Estimates, from a fitted model

Columns: ML-estimated static dielectric constant; ML-estimated shear modulus [GPa]
Ba1.92Nd0.04Ce0.04Mg0.3Sr0.7Ge2O7: 10.1 37
Ca2MnSi2O7: 10.4 38
Cs2Be2Si2O7: 6.4 38
F6FeTi [R-3, No. 148]: 8.2 21
BaPr2MnO6: 22.8 60
Nd3ClO4: 16.0 44
Rb0.8Cs0.2I: 5.4 5.6
Ga0.85In0.15N: 10.4 100
Sr2ZnC2O7: 9.4 36
BZnO3: 10.1 66
La5Y11O24: 16.2 60
Ba0.85Ir2.4Co1.6As12: 24.1 78
Ti0.9V0.1O2 [C2/m, No. 12]: 71 90
RbHoMo2O6: 16.7 77
YbAlFe2O6: 19.4 80
Rb3InGe2O7: 8.1 27
Ba5Sb6P3: 18.2 20
Ni4P2S9: 9.0 26
Gd6O21Sc3Y5: 20.2 79
Be0.11Ba0.89O [Fm-3m, No. 225]: 38.3 35
Ca4GdB3Te10: 13.2 14
TiNbGdO6 [Pnma, No. 62]: 35.9 69
GaFeF6: 7.3 40
Sr3Fe6H2O13: 17.5 49
SrPbN2O6: 8.4 14
Na2Cd3(SO3)4: 8.3 19
KZr2SbO6: 25.6 50
Sr6Mn4Si6SeO24: 8.8 43
Be0.25Mg0.75O: 9.7 130
Er0.92Cr0.08I3: 6.7 9
MgSi2(AuO4)2: 6.6 43
PtF2: 5.9 24